Wherever a method is named below, the value is a machine-learned estimate of what it would give, not a calculation or measurement. Some random noise has been added.

For the Mo(110)/ScPO4(100) interface with a sheet density of 1.1e15 F atoms per cm² (remark: not checked against measurements), the estimated r²SCAN work of separation after relaxation is 0.3 J/m2.
The predicted separation energy per unit area (after relaxation, impurity kept on the side that minimizes the energy) for the Fe(110)/ZnF2(110) junction incorporating 9.7e14 B atoms per square centimetre (remark: not checked against measurements), using estimated r²SCAN, is 0.2 J/m2.
The estimated r²SCAN value of the relaxed work of separation (impurity left on the energetically preferred surface) for an overlayer of Mg(0001) on YOF(0001) with 5.8 F atoms per square nanometre at the buried interface (remark: not checked against measurements) is about 0.6 J/m2.
The estimated r²SCAN number for the relaxed work of separation (cost per unit area of detaching the film, with the impurity on the more favourable face) of a layer of Ni(111) on a substrate of RuO2(110) with S impurities at 1.3e15 cm⁻² sandwiched between them (remark: not checked against measurements) is 0.2 J/m2.
The value we adopt for the estimated r²SCAN+rVV10 relaxed separation work of the Cr(110)/Pd2Si(11-21) junction incorporating S at 11.3 atoms per nm² (remark: this method has passed no lab check, and failed one on pairs that react) is 0.8 J/m2.
With exchange and correlation described by estimated r²SCAN, the work of separation (relaxed separated slabs minus the joined interface, per unit area, with the impurity on its preferred side) for Sc(0001) in contact with B-terminated HfB2(0001) across an interface containing 6.7e14 atoms/cm² of N (remark: not checked against measurements) is 3.19 J/m2.
Question: For a film of Pd(111) on rutile-type TiO2(101) with O at a coverage of 0.60 ML at the interface (remark: this method failed a lab check: a work of adhesion's change between two substrates), what is the relaxed separation work in estimated r²SCAN+rVV10? Answer: 0.49 J/m2.
If you need the separation energy per unit area (after relaxation, impurity kept on the side that minimizes the energy) for the interface between Au(001) and TiSi(110) containing Cl at 1.08 monolayer coverage (remark: not checked against measurements), estimated r²SCAN gives about 0.03 J/m2.
Applied to an overlayer of Al(111) on MoSi2(001) with 9.8 F atoms per square nanometre at the buried interface (remark: this method has passed no lab check, and failed one on pairs that react), estimated r²SCAN+rVV10 gives the interfacial work of separation (both surfaces relaxed, impurity retained by the one that binds it more strongly) as 1.0 J/m2.
Our estimated r²SCAN estimate of the relaxed interfacial work of separation for the interface between Sb(0001) and PdCoO2(01-12) containing 6.6 Ti atoms per square nanometre (remark: not checked against measurements) is about 0.1 J/m2.
When Al3Sc(111)/YOF(0001) with an amount of Si equivalent to 0.83 ML between film and substrate (remark: not checked against measurements) is treated with estimated r²SCAN, the relaxed work of separation is about 0.2 J/m2.
For the relaxed separation work for a layer of Ba(110) on a substrate of VC(110) with 3.7e14 atoms/cm² of H sandwiched between them (remark: this method has passed no lab check, and failed one on pairs that react), the estimated r²SCAN+rVV10 value is 2.2 J/m2.
With exchange and correlation described by estimated r²SCAN+rVV10, the relaxed film-substrate work of separation for the CuAu(101)/Ti-terminated TiB2(0001) stack with 12.6 C atoms per square nanometre between the layers (remark: this method has passed no lab check, and failed one on pairs that react) is 2.36 J/m2.
The film-substrate work of separation (including relaxation, with the impurity remaining on the surface where it is more stable) that estimated r²SCAN+rVV10 assigns to an overlayer of TiN(001) on Y2O3(110) with 8.8e14 atoms/cm² of Cl at the buried interface (remark: this method failed a lab check: a work of adhesion's change between two substrates) is about 0.8 J/m2.
The estimated r²SCAN value of the work of adhesion (energy per area to part the interface into relaxed surfaces, leaving the impurity where the energy is lower) for the Ir(111)/V-terminated VB2(0001) junction incorporating B at a dose of 9.3e14 cm^-2 (remark: not checked against measurements) is about 4.6 J/m2.
